Properties predicted by machine learning for real and hypothetical materials (not first-principles results).

Calculations on glassy (La$_2$O$_3$)$_{0.368}$(Al$_2$O$_3$)$_{0.232}$(HfO$_2$)$_{0.4}$ with ML-r²SCAN+rVV10 (remark: a learned potential made the glass) yield a formation energy per atom (E$_{form}$) of -3.62 eV atom⁻¹.
Calculations on glassy (HfO$_2$)$_{0.66}$(SrO)$_{0.25}$(TiO$_2$)$_{0.09}$ with ML-r²SCAN+rVV10 (remark: a learned potential made the glass) yield a formation energy per atom (E$_{form}$) of -3.64 eV atom⁻¹.
With ML-r²SCAN+rVV10, we obtain for glassy Zn$_{13}$Si$_{21}$Se$_{55}$S$_{11}$ (at.%) (remark: a learned potential made the glass) a formation energy per atom (E$_{form}$) of -0.45 eV atom⁻¹.
With ML-r²SCAN+rVV10, we obtain for glassy Sn$_{18}$Te$_{19}$Se$_{63}$ (at.%) (remark: a learned potential made the glass) a formation energy per atom (E$_{form}$) of -0.10 eV atom⁻¹.
Calculations on melt-quenched amorphous Co$_{56}$Zr$_{23}$Al$_2$B$_{19}$ (at.%) with ML-r2SCAN (remark: a learned potential made the glass) yield a formation energy per atom (E$_{form}$) of -0.17 eV atom⁻¹.
With ML-r²SCAN+rVV10, we obtain for glassy HfO$_2$–MgO (93 mol% HfO$_2$, 7 mol% MgO) (remark: a learned potential made the glass) a formation energy per atom (E$_{form}$) of -3.70 eV atom⁻¹.
With ML-r²SCAN+rVV10, we obtain for glassy Nb$_{37}$Sb$_{54}$Se$_9$ (at.%) (remark: a learned potential made the glass) a formation energy per atom (E$_{form}$) of -0.12 eV atom⁻¹.
Calculations on glassy (ZrO$_2$)$_{0.5}$(TiO$_2$)$_{0.413}$(La$_2$O$_3$)$_{0.087}$ with ML-r²SCAN+rVV10 (remark: a learned potential made the glass) yield a formation energy per atom (E$_{form}$) of -3.57 eV atom⁻¹.
With ML-r²SCAN+rVV10, we obtain for amorphous P15Se85 (remark: a learned potential made the glass) a formation energy per atom (E$_{form}$) of 0.07 eV atom⁻¹.
With ML-r²SCAN+rVV10, we obtain for amorphous Sn20Ga17S63 (remark: a learned potential made the glass) a formation energy per atom (E$_{form}$) of -0.44 eV atom⁻¹.
Calculations on melt-quenched amorphous Zr$_{74}$Ta$_{15}$Cu$_{11}$ (at.%) with ML-r2SCAN (remark: a learned potential made the glass) yield a formation energy per atom (E$_{form}$) of 0.13 eV atom⁻¹.
With ML-r²SCAN+rVV10, we obtain for glassy (HfO$_2$)$_{0.526}$(MgO)$_{0.421}$(La$_2$O$_3$)$_{0.026}$(Ga$_2$O$_3$)$_{0.026}$ (remark: a learned potential made the glass) a formation energy per atom (E$_{form}$) of -3.40 eV atom⁻¹.
Calculations on glassy (Nb$_2$O$_5$)$_{0.617}$(ZrO$_2$)$_{0.333}$(Lu$_2$O$_3$)$_{0.05}$ with ML-r²SCAN+rVV10 (remark: a learned potential made the glass) yield a formation energy per atom (E$_{form}$) of -3.04 eV atom⁻¹.
With ML-r²SCAN+rVV10, we obtain for glassy (Ta$_2$O$_5$)$_{0.562}$(PbO)$_{0.438}$ (remark: a learned potential made the glass) a formation energy per atom (E$_{form}$) of -2.73 eV atom⁻¹.
With ML-r²SCAN+rVV10, we obtain for amorphous Hf69Ge31 oxide (remark: a learned potential made the glass) a formation energy per atom (E$_{form}$) of -3.09 eV atom⁻¹.
Calculations on glassy (HfO$_2$)$_{0.583}$(Al$_2$O$_3$)$_{0.225}$(Ta$_2$O$_5$)$_{0.099}$(SiO$_2$)$_{0.093}$ with ML-r²SCAN+rVV10 (remark: a learned potential made the glass) yield a formation energy per atom (E$_{form}$) of -3.39 eV atom⁻¹.
Calculations on glassy HfO$_2$–TiO$_2$–Sc$_2$O$_3$ (91.3 mol% HfO$_2$, 6.2 mol% TiO$_2$, 2.6 mol% Sc$_2$O$_3$) with ML-r²SCAN+rVV10 (remark: a learned potential made the glass) yield a formation energy per atom (E$_{form}$) of -3.71 eV atom⁻¹.
With ML-r²SCAN+rVV10, we obtain for glassy (SnO$_2$)$_{0.674}$(Ga$_2$O$_3$)$_{0.143}$(WO$_3$)$_{0.183}$ (remark: a learned potential made the glass) a formation energy per atom (E$_{form}$) of -1.88 eV atom⁻¹.
Calculations on glassy (Al$_2$O$_3$)$_{0.443}$(HfO$_2$)$_{0.473}$(La$_2$O$_3$)$_{0.084}$ with ML-r²SCAN+rVV10 (remark: a learned potential made the glass) yield a formation energy per atom (E$_{form}$) of -3.47 eV atom⁻¹.
With ML-r²SCAN+rVV10, we obtain for glassy (SiO$_2$)$_{0.678}$(K$_2$O)$_{0.13}$(GeO$_2$)$_{0.09}$(MgO)$_{0.102}$ (remark: a learned potential made the glass) a formation energy per atom (E$_{form}$) of -2.78 eV atom⁻¹.
Calculations on glassy (Bi$_2$O$_3$)$_{0.424}$(SrO)$_{0.4}$(B$_2$O$_3$)$_{0.176}$ with ML-r²SCAN+rVV10 (remark: a learned potential made the glass) yield a formation energy per atom (E$_{form}$) of -1.99 eV atom⁻¹.
With ML-r²SCAN+rVV10, we obtain for amorphous Co55Si32Ta13 oxide (remark: a learned potential made the glass) a formation energy per atom (E$_{form}$) of -2.44 eV atom⁻¹.
Calculations on glassy (SiO$_2$)$_{0.756}$(Al$_2$O$_3$)$_{0.163}$(HfO$_2$)$_{0.081}$ with ML-r²SCAN+rVV10 (remark: a learned potential made the glass) yield a formation energy per atom (E$_{form}$) of -3.05 eV atom⁻¹.
Calculations on amorphous Mo38B48Ti11W3 with ML-r2SCAN (remark: a learned potential made the glass) yield a formation energy per atom (E$_{form}$) of -0.24 eV atom⁻¹.
With ML-r²SCAN+rVV10, we obtain for glassy (HfO$_2$)$_{0.552}$(ZrO$_2$)$_{0.299}$(La$_2$O$_3$)$_{0.115}$(Sc$_2$O$_3$)$_{0.034}$ (remark: a learned potential made the glass) a formation energy per atom (E$_{form}$) of -3.75 eV atom⁻¹.
With ML-r²SCAN+rVV10, we obtain for glassy Ge$_{21}$As$_{29}$Sb$_{23}$Se$_{27}$ (at.%) (remark: a learned potential made the glass) a formation energy per atom (E$_{form}$) of 0.00 eV atom⁻¹.
With ML-r²SCAN+rVV10, we obtain for glassy MgO–ZnO (80 mol% MgO, 20 mol% ZnO) (remark: a learned potential made the glass) a formation energy per atom (E$_{form}$) of -2.54 eV atom⁻¹.
With ML-r²SCAN+rVV10, we obtain for amorphous Cu53W27Mg13Nb7 oxide (remark: a learned potential made the glass) a formation energy per atom (E$_{form}$) of -1.98 eV atom⁻¹.
With ML-r²SCAN+rVV10, we obtain for glassy Al$_2$O$_3$–TiO$_2$ (73.9 mol% Al$_2$O$_3$, 26.1 mol% TiO$_2$) (remark: a learned potential made the glass) a formation energy per atom (E$_{form}$) of -3.25 eV atom⁻¹.
Calculations on glassy Si$_{0.68}$Al$_{0.22}$B$_{0.1}$O$_{0.65}$N$_{0.79}$ with ML-r²SCAN+rVV10 (remark: a learned potential made the glass) yield a formation energy per atom (E$_{form}$) of -1.86 eV atom⁻¹.
Calculations on glassy ZnO–HfO$_2$ (91 mol% ZnO, 9 mol% HfO$_2$) with ML-r²SCAN+rVV10 (remark: a learned potential made the glass) yield a formation energy per atom (E$_{form}$) of -1.81 eV atom⁻¹.
Calculations on amorphous Ta40Hf27Y18Ti15 oxide with ML-r²SCAN+rVV10 (remark: a learned potential made the glass) yield a formation energy per atom (E$_{form}$) of -3.42 eV atom⁻¹.